| Crystal | Space group | Theory | Remark | Result |
|---|---|---|---|---|
| Pr2AlCo2Re2Sn3 | Cmcm | ML-DFT (r2SCAN) | - | DOS at EF 0.56 per eV per atom |
| Li₂₈Cu₄Pt₂O₂₁ | P-1, no. 2 | ML-DFT (r2SCAN) | - | volume 8.8 A^3/atom |
| FeSc₅As | P4/mmm, no. 123 | ML-DFT (r2SCAN) | - | A^U 0.6 |
| BN(110) (zinc blende structure) with an Ag(001) overlayer | - | ML-r2SCAN+rVV10 | this method failed a lab check | metal–substrate work of adhesion Wa (not exceeding 2σ_metal) 0.7 J/m2 |